compound; space group; functional; result
Nb8W6O7; P21; ML-HSE06; predicted band gap 0.00 eV
WNi₇Ti₁₀O₃₄; P2/c, #13; ML-r²SCAN+U+rVV10; bulk modulus 202 GPa